Predictions of a model fitted to DFT for materials that may not exist.

K2ScAlO4 (space group I-4, no. 82) / ML-HSE06 hybrid DFT / predicted band gap 5.52 eV
Ac2CuRuO6 (space group Pmc21) / ML-HSE06 hybrid DFT / predicted band gap 1.41 eV
ordered In2FeSi0.25Sn0.75Se6 (space group C2/c, no. 15) / ML-HSE06 hybrid DFT / predicted band gap 0.92 eV
HfMgSc2CrS7 (space group I4mm, no. 107) / ML-HSE06 hybrid DFT / predicted band gap 0.16 eV